Estimates, from a fitted model

Each compound, then its ML-estimated energy gap [electron volts]
Rb2GeCl6 3.97
Sn0.96Ge0.04Se 0.85
TeOsGe 0.60
NaSiAs 1.23
FePSe2Te 1.16
Ti0.98Ge0.02CoSb 0.96
Ag3Eu3Yb3Cs4Se11 1.42
Pd3Se2Br2 1.17
Al2Te2Se 2.33
Ir2YSr3O9 0.53
La2CdS3.92O0.08 2.60
Ga1.9Cu0.1S2.6 2.52
Hf0.4Sn0.6SO 2.45
Ni0.98Nb0.02O 3.74
Eu3Bi5O12 2.73
Ni2Rb2O3 1.97